ML-r2SCAN+rVV10 predicts that Li2Mn2O7 (space group P21) has a bulk modulus B of 38 GPa.
ML-r2SCAN gives CdTa in contact with amorphous ZrO2 (remark: a learned potential made the glass) a work of separation with slabs frozen at the interface geometry of 1.0 J/m^2.
ML-PBE0 predicts that TiGaYSrO6 (space group P21/m) has a predicted band gap of 5.7 eV.
ML-r2SCAN with HSE06 band edges predicts that the Pb/H-terminated diamond(001) metal-semiconductor junction (remark: this method failed a lab check) has an electron barrier height of 4.9 eV.
ML-r2SCAN with HSE06 band edges gives TiH2 on InAlAs2(001) (remark: this method failed a lab check) an electron barrier height of 0.4 eV.
ML-r2SCAN gives Zn3Fe4O7 (space group C2/m) a shear modulus of 59 GPa.
ML-r2SCAN+rVV10 with HSE06 band edges predicts that monolayer SnS2 in contact with MoSi2(110) (remark: this method failed a lab check) has an electron barrier height of 0.3 eV.
ML-r2SCAN+rVV10 gives the tetragonal Ba2ZrO4(001)/orthorhombic AgCuS(110) interface (remark: this method failed a lab check) a W_sep of 0.9 J/m^2.
ML-r2SCAN+rVV10 with HSE06 band edges gives a Ni(111)/Ca-terminated CaZrO3(010) stack an electron barrier height of 2.2 eV.
an ML model of the study of adsorption in HSE06 (starting from r2SCAN's structures) predicts that the AlRu2Ir2Ca2As3 (010) surface (space group C2) has a CH3 adsorption energy (HSE06) of 0.3 eV.
ML-r2SCAN predicts that the Lu8Ca3BaO16 (110) surface (space group P-4m2) has an ionisation energy of 4.7 eV.
ML-r2SCAN predicts that PAl3 (space group P63/mmc) has an electron-phonon resistivity at 300 K of 9 μΩ cm.